A machine-learned model estimated all of the following values to approximate the stated functional; they are not calculations or measurements. Some random noise has been added.

ML-estimated r2SCAN | the Ni2B/Si(111) heterointerface hosting the Sn-on-Si substitution (remark: an idealized interface) | dopant segregation energy (positive if the dopant prefers the semiconductor interior to every interface site) | about -0.60 eV
The short answer is that the ML-estimated HSE06 association energy (energy released on pairing, with all species neutral) for the vanadium-on-La substitution and Br on the O sublattice on neighbouring sites in rhombohedral LaAlO3 is 2.1 eV.
Note on Cl at a site normally held by Se directly beside one O atom adsorbed on the sheet in monolayer WSe2 (remark: all defects neutral): defect-pair binding energy with ML-estimated HSE06 is 2.3 eV.
The ML-estimated r2SCAN functional places the interface segregation energy (referenced to the dopant inside the semiconductor, negative if the best interface site attracts it) for a substitutional Ga atom at an interface site in the Ta/Ge(111) stack (remark: an idealized interface) at 0.20 eV.
Estimated neutral-pair binding energy for N substituting for O directly beside substitutional Sb on the Si site in α-quartz SiO2 (ML-estimated HSE06): 5.16 eV.
The entry for interstitial Ni at the interface between CaGe2 and Si(111) (remark: an idealized interface) records the ML-estimated r2SCAN best-site segregation energy as about -0.74 eV.
Turning to the nearest-neighbour configuration of an empty Si lattice site and Bi on the Si sublattice in SiGe, ordered as zinc blende (the real alloy is random) (remark: all defects neutral), the ML-estimated HSE06 binding energy amounts to 2.15 eV.
The short answer is that the ML-estimated r2SCAN relaxed separation energy per unit area for In(101)/caesium chloride-type RuSi(110) with C at a coverage of 1.36 ML between film and substrate (remark: not checked against measurements) is about 0.44 J/m2.
